Estimates only: a machine-learned model predicted what each named method would give, and no value below is a calculation or measurement. Some random noise has been added.

Note on the Zr–Mg complex (Zrᵢ–Mg_Si) in zinc blende SiGe (#216, an ordered alloy): E_b (energy released on pairing) for neutral defects with ML-estimated HSE06 hybrid DFT is 2.30 eV.
In the case of a defect pair of a Pd interstitial and substitutional Cl in Si-I, the binding energy (positive if they attract) (between neutral defects) from ML-estimated HSE06 hybrid DFT is 2.17 eV.
With ML-estimated r2SCAN meta-GGA, the relaxed work of separation (impurity left on the energetically preferred surface) for an interface holding fluorine impurities at 1.4e15 cm⁻² between Sb(0001) and Ta2Si(101) (remark: not checked against measurements) is 0.0 J m⁻².
As for a nearest-neighbor Si_N–P_Al pair in 2H-AlN, the association energy for neutral pair from neutral constituents (positive means attraction) with ML-estimated HSE06 hybrid DFT comes out at 4.7 eV.
Based on ML-estimated r2SCAN meta-GGA, the interfacial segregation energy for selenium on the Si sublattice where HfRu meets Si(110) (remark: an idealized interface) is estimated at -2.1 eV.
Checked the ML-estimated HSE06 hybrid DFT binding energy of the complex (neutral pair from neutral constituents, energy cost of separating the pair) for the Pt-Zr pair (Pt$_\text{Si}$–Zr$_\text{i}$) in diamond cubic elemental silicon and got 1.91 eV.
